ordered Li$_{0.5}$K$_{0.5}$GaO$_2$ (space group P$\bar{3}$m1, trigonal) by ML-HSE → predicted band-gap energy 4.98 eV
CuY$_3$Si$_3$ (space group C2/m, monoclinic) by ML-GGA-PBEsol → ΔH$_f$ -0.80 eV/atom
CeCo9Si4 (space group I4/mcm), (312) surface by ML-r²SCAN → vacuum work function 4.05 eV
antimony-selenium-sulfur glass (54 at.% Sb, 4 at.% Se and 42 at.% S) by ML-r2SCAN+rVV10 (remark: a learned potential made the glass) → formation energy -0.10 eV/atom